Surrogate-model predictions for materials that may not exist.

Te3Se2 (P63/mmc), (0001) surface / ML-r2SCAN+D4 / E_surf: 0.1 J/m2
C13H14Co (No. 7) / ML-r2SCAN+rVV10, quasi-harmonic to first order / α_V/3 at 300 K (r2SCAN): 22 ×10⁻⁶ K⁻¹
Lu3GeV7RuO24 (No. 1) / ML-HSE06 hybrid DFT / predicted VBM–CBM gap: 1.9 eV
melt-quenched amorphous tellurium-selenium (25 at.% Te and 75 at.% Se) / ML-r2SCAN+D3 (remark: a learned potential made the glass) / E_form: 0.1 eV atom⁻¹
Sc-In-Cu compound ScInCu6 (No. 123) / ML-r2SCAN meta-GGA / shear modulus G: 41 GPa
LaBN2 (No. 2) / ML-r2SCAN+rVV10 / predicted VBM–CBM gap: 2.4 eV
melt-quenched amorphous Sb0.31Te0.28Ge0.22Si0.19 / ML-r2SCAN with HSE06's shift (remark: a learned potential made the glass; this method failed a lab check) / predicted Tauc gap: 0.4 eV
Pnma SrSnO3(001) on P63/mmc InGaO3(10-12), fit 3 / ML-r2SCAN+rVV10 with HSE06 band edges / valence band discontinuity ΔE_v (positive if higher in SrSnO3): 0.0 eV
SrGdSi4N7 (No. 186) / ML-r2SCAN meta-GGA / average electron effective mass: 0.6 m0
melt-quenched amorphous zinc indium oxide (In/(Zn+In) = 0.17) / ML-r2SCAN meta-GGA (remark: a learned potential made the glass) / total dielectric constant (electronic + ionic): 13
amorphous Al73Y19Sc8 oxynitride with 45% N / ML-r2SCAN+rVV10 (remark: a learned potential made the glass) / E_form: -2.5 eV atom⁻¹
Cu2MgSiS4(010) [Pmn21]/Si(111) [Fd-3m] heterostructure, coincidence cell 2 / ML-r2SCAN+rVV10 with HSE06 band edges / valence band discontinuity ΔE_v (positive if higher in Cu2MgSiS4): -1.1 eV